Machine-learning estimates, not calculations

{"compound": "C", "space_group": "Fd-3m", "system": "vanadium migration by the vacancy mechanism, diamond-cubic, on C's site, paired with a vacancy of C, charge -2", "method": "estimated r²SCAN", "migration barrier [eV]": 7.1}
{"compound": "HfZrO4", "space_group": "Pc", "system": "Be on Hf's site next to interstitial Cu, an ordered alloy", "method": "ML-HSE", "binding energy (positive = bound) for (Be_Hf–Cu_i)^{3-} from Be_Hf^{2-} + Cu_i^{-} [eV]": 0.61}
{"compound": "3C-silicon carbide", "system": "nearest-neighbor Cr_i–In_C pair", "method": "ML-estimated HSE", "binding energy (positive = bound) for (In_C–Cr_i)^{+} from In_C^{0} + Cr_i^{+} [eV]": 1.59}
{"compound": "aluminum nitride", "system": "nearest-neighbor Mg_Al–As_Al pair", "method": "ML-HSE", "binding energy (positive = bound) for (As_Al–Mg_Al)^{+} from As_Al^{2+} + Mg_Al^{-} [eV]": 1.16}
{"compound": "monoclinic hafnium oxide", "system": "N hopping between interstitial positions, q = -3", "method": "ML-predicted HSE", "migration barrier [eV]": 2.27}
{"compound": "alpha-Al2O3", "space_group": "R-3c", "system": "B on Al's site next to O on Al's site", "method": "ML-HSE", "binding energy (positive = bound) for (B_Al–O_Al)^{6-} from B_Al^{2-} + O_Al^{4-} [eV]": 0.62}
{"compound": "beta-Ga2O3", "space_group": "C2/m", "system": "K on Ga's site next to N on O's site", "method": "ML-HSE", "binding energy (positive = bound) for neutral defects [eV]": 2.18}
{"compound": "gallium nitride", "system": "vacancy-assisted diffusion of substitutional Ni on Ga sites, q = -2", "method": "surrogate r²SCAN", "migration barrier [eV]": 2.23}
{"compound": "zincblende zinc sulfide", "system": "vacancy-assisted diffusion of substitutional N on S sites, q = -1", "method": "ML-r²SCAN", "migration barrier [eV]": 2.61}
{"compound": "silicon", "system": "Pt hopping between interstitial positions, q = +1", "method": "estimated r²SCAN", "migration barrier [eV]": 0.36}
{"compound": "alpha-quartz SiO2", "space_group": "P3221", "system": "Ge on Si's site next to I on O's site", "method": "surrogate HSE", "remark": "shallow levels aren't counted", "transition level ε(2+/+) measured from the VBM [eV]": 0.4}
{"compound": "quartz-type germanium dioxide", "system": "nearest-neighbor Zn_Ge–N_O pair", "method": "surrogate HSE", "binding energy (positive = bound) for Fermi level in the middle of the gap [eV]": 1.31}
{"compound": "A-lanthanum oxide", "system": "nearest-neighbor P_O–C_La pair", "method": "ML-predicted HSE", "binding energy (positive = bound) for (C_La–P_O)^{2-} from C_La^{-} + P_O^{-} [eV]": 2.27}
{"compound": "rutile titanium dioxide", "system": "nearest-neighbor N_i–H_i pair", "method": "surrogate HSE", "binding energy (positive = bound) for (H_i–N_i)^{4+} from H_i^{+} + N_i^{3+} [eV]": 0.28}
{"compound": "zinc-blende InP", "space_group": "F-43m", "system": "Cd on In's site next to Ta on In's site", "method": "surrogate HSE", "binding energy (positive = bound) for (Cd_In–Ta_In)^{+} from Cd_In^{-} + Ta_In^{2+} [eV]": 0.61}
{"compound": "cubic Y2O3", "space_group": "Ia-3", "system": "La on Y's site next to interstitial O", "method": "ML-HSE", "binding energy (positive = bound) for (La_Y–O_i)^{0} from La_Y^{0} + O_i^{0} [eV]": 0.16}
{"compound": "Y3Al5O12", "space_group": "Ia-3d", "system": "Co migration by the interstitial mechanism, garnet, charge +1", "method": "surrogate HSE", "migration barrier [eV]": 0.62}
{"compound": "germanium", "system": "nearest-neighbor Li_i–Zn_Ge pair", "method": "estimated HSE", "binding energy (positive = bound) for Fermi level in the middle of the gap [eV]": 0.71}
{"compound": "gallium antimonide", "system": "Mn hopping between interstitial positions, q = +1", "method": "ML-r²SCAN", "migration barrier [eV]": 0.45}
{"compound": "gallium arsenide", "system": "nearest-neighbor Na_i–Cl_As pair", "method": "ML-estimated HSE", "binding energy (positive = bound) for Fermi level at the conduction band minimum [eV]": 0.39}
{"compound": "IGZO", "space_group": "No. 10", "system": "nearest-neighbor Sn_Ga–As_Ga pair, long-range-ordered alloy", "method": "ML-HSE", "remark": "shallow levels aren't counted", "transition level ε(3+/+) measured from the VBM [eV]": 2.33}
{"compound": "rhombohedral lithium tantalate", "system": "Br hopping between interstitial positions, q = +3", "method": "estimated r²SCAN", "migration barrier [eV]": 1.83}
{"compound": "zinc-blende GaP", "space_group": "F-43m", "system": "interstitial Cl next to interstitial H", "method": "ML-predicted HSE", "binding energy (positive = bound) for neutral defects [eV]": 1.8}
{"compound": "bixbyite In2O3", "space_group": "Ia-3", "system": "Ba on In's site next to C on In's site", "method": "ML-predicted HSE", "remark": "shallow levels aren't counted", "transition level ε(2+/+) measured from the VBM [eV]": 0.41}